* Ba0.5Ca0.5HfO3/SrZr0.75Hf0.25O3 on GdScO3(001): an ML model of a dielectric-dependent hybrid with spin–orbit coupling (remark: this method failed a lab check) CBO (second layer relative to the first layer) -0.04 eV
* KNbO3/LaSc0.25In0.75O3 on KTaO3(001): an ML model of a dielectric-dependent hybrid with spin–orbit coupling (remark: this method failed a lab check) CBO (second layer relative to the first layer) 2.73 eV
* NaTa0.25Sb0.75O3/Ba0.5Sr0.5Hf0.25Ti0.75O3 on SrTiO3(001): an ML model of a dielectric-dependent hybrid with spin–orbit coupling (remark: this method failed a lab check) CBO (second layer relative to the first layer) 0.08 eV
* β-AlIn₀.₂₅Ga₀.₇₅O₃/β-Al₀.₅In₀.₂₅Ga₁.₂₅O₃ heterojunction, (−201) orientation, at the in-plane lattice constant of β-Al₀.₅Ga₁.₅O₃: an ML model of a dielectric-dependent hybrid with spin–orbit coupling (remark: this method failed a lab check) CBO (second layer relative to the first layer) -0.36 eV
* β-Al0.25In0.5Ga1.25O3/β-Ga2O3 on β-Ga2O3(001): an ML model of a dielectric-dependent hybrid with spin–orbit coupling (remark: this method failed a lab check) CBO (second layer relative to the first layer) 0.20 eV
* β-Al₀.₇₅In₀.₂₅GaO₃/β-Al₀.₇₅In₀.₅Ga₀.₇₅O₃ heterojunction, (010) orientation, at the in-plane lattice constant of β-In₀.₂₅Ga₁.₇₅O₃: an ML model of a dielectric-dependent hybrid with spin–orbit coupling (remark: this method failed a lab check) CBO (second layer relative to the first layer) -0.48 eV
* YScO₃/K₀.₅Ag₀.₅TaO₃ heterojunction, (001) orientation, at the in-plane lattice constant of SrTiO₃: an ML model of a dielectric-dependent hybrid with spin–orbit coupling (remark: this method failed a lab check) CBO (second layer relative to the first layer) -2.98 eV
* YLuO3/Na0.5Ag0.5SbO3 on KTa0.25Nb0.75O3(001): an ML model of a dielectric-dependent hybrid with spin–orbit coupling (remark: this method failed a lab check) CBO (second layer relative to the first layer) -4.04 eV
* β-Al₁.₂₅In₀.₂₅Ga₀.₅O₃/β-Al₀.₇₅Ga₁.₂₅O₃ heterojunction, (−201) orientation, at the in-plane lattice constant of β-Al₁.₂₅In₀.₅Ga₀.₂₅O₃: an ML model of a dielectric-dependent hybrid with spin–orbit coupling (remark: this method failed a lab check) CBO (second layer relative to the first layer) -0.23 eV
* Sr₀.₅Pb₀.₅TiO₃/PbTiO₃ heterojunction, (001) orientation, at the in-plane lattice constant of SrZrO₃: an ML model of a dielectric-dependent hybrid with spin–orbit coupling (remark: this method failed a lab check) CBO (second layer relative to the first layer) -0.12 eV
* β-AlIn0.5Ga0.5O3/β-Al1.5Ga0.5O3 on β-Ga2O3(010): an ML model of a dielectric-dependent hybrid with spin–orbit coupling (remark: this method failed a lab check) CBO (second layer relative to the first layer) 1.44 eV
* β-Al0.25In0.25Ga1.5O3/β-AlGaO3 on β-Al0.75Ga1.25O3(010): an ML model of a dielectric-dependent hybrid with spin–orbit coupling (remark: this method failed a lab check) CBO (second layer relative to the first layer) 1.19 eV